BaNdCuTe$_{3}$ (space group Cmcm, orthorhombic) / ML-r²SCAN and HSE06 / optical permittivity ε$_{opt}$: 7.59
intermetallic Rh2TcZn (space group Fm-3m), Zn–Tc exchange defect, charge: 0 / ML-r2SCAN meta-GGA / defect formation energy E$_{form}$ of a closely spaced antisite pair: 0.23 eV
Nb$_{3}$Si(110) [P4$_{2}$/n]/InAs(110) [F$\bar{4}$3m] junction, fit 3 / ML-r²SCAN+rVV10 (remark: this method failed a lab check) / work of separation: 2.67 J/m^2
WMn on amorphous SiO2 / ML-r2SCAN meta-GGA (remark: a learned potential made the glass; this method failed a lab check) / effective work function (EWF): 4.19 eV